Surrogate-model predictions

P-31m Ta2N(10-10) on P-31c Ti3O(10-10) by estimated r2SCAN+rVV10 → work of separation (WoS) 5.8 J m⁻²
I4/mmm NbGa3(101) on Pm-3m Cu3Au(111) by estimated r2SCAN+rVV10 → work of separation (WoS) 2.9 J m⁻²
film of KLaS2(10-14) [R-3m] on GaO2H(100) [Pnma] by estimated r2SCAN+rVV10 → work of separation (WoS) 0.7 J m⁻²
film of TaNi3(010) [Pmmn] on W2C(010) [Pbcn] by estimated r2SCAN+rVV10 → work of separation (WoS) 5.3 J m⁻²